{"formula": "Be2GeSe4", "sg": "I-42d, No. 122", "case": "temperature: 300", "xc": "ML-r2SCAN meta-GGA", "mean lattice thermal conductivity with one isotope of each element at 300 K by the Boltzmann equation in r2SCAN [W/(m K)]": 17.0}
{"formula": "InSi3BMoO10", "sg": "P-3m1, No. 164", "case": "for T = 300 K", "xc": "ML-r2SCAN meta-GGA", "isotopically pure lattice thermal conductivity [W/(m K)]": 5.3}
{"formula": "BaCdSiSe4", "sg": "P21/m, No. 11", "case": "for T = 300 K", "xc": "ML-r²SCAN+rVV10", "isotopically pure lattice thermal conductivity [W/(m K)]": 0.64}
{"formula": "MgZn4S5", "sg": "P3m1, No. 156", "case": "for T = 300 K", "xc": "ML-r2SCAN meta-GGA", "isotopically pure lattice thermal conductivity [W/(m K)]": 20.2}
{"formula": "DyH2I", "sg": "R-3m, No. 166", "case": "for T = 300 K", "xc": "ML-r²SCAN+rVV10", "isotopically pure lattice thermal conductivity [W/(m K)]": 7.2}
{"formula": "AgAsSe3", "sg": "P-1, No. 2", "case": "for T = 300 K", "xc": "ML-r2SCAN meta-GGA", "isotopically pure lattice thermal conductivity [W/(m K)]": 0.44}
{"formula": "InGaSb2", "sg": "P-4m2, No. 115", "case": "temperature: 300", "xc": "ML-r²SCAN+rVV10", "mean lattice thermal conductivity with one isotope of each element at 300 K by the Boltzmann equation in r2SCAN [W/(m K)]": 14.7}
{"formula": "Mg5Ag2Sb4", "sg": "Cmm2, No. 35", "case": "temperature: 300", "xc": "ML-r²SCAN+rVV10", "mean lattice thermal conductivity with one isotope of each element at 300 K by the Boltzmann equation in r2SCAN [W/(m K)]": 0.61}